Rough figures, taken from calculations and perturbed at random.

The E(+/0) - E_VBM obtained with approximate r2SCAN meta-GGA for the nitrogen self-interstitial in α-GaN is 1.38 eV.
At the approximate r2SCAN meta-GGA level, the energy barrier for migration within the (0 0 1) plane for vacancy-mediated boron diffusion on the carbon sublattice in 4H-SiC (singly positive) is about 5.7 eV.
The predicted lowest total energy found for defects 2.52 Å apart minus that of the nearest pair in the +1 charge state for Al on C's site next to O on C's site in C (Fd-3m), using approximate r2SCAN meta-GGA, is about 3.43 eV.
Question: For interstitial titanium (Ti_i) diffusion in monoclinic HfO2 (doubly positive) (remark: If the spin changes on the way, to 2 unpaired electrons, the barrier in r2SCAN could be as low as 2.66 eV; If the spin changes on the way, to 2 unpaired electrons, the barrier in HSE06 could be as low as 2.61 eV), what is the migration energy along [1 0 1] in approximate r2SCAN meta-GGA? Answer: about 3.4 eV.
The short answer is that the approximate r2SCAN+rVV10 ideal work of separation (W_sep) for C2/c BiO2(11-1) on P42/mnm SnO2(110) is 0.42 J m⁻².
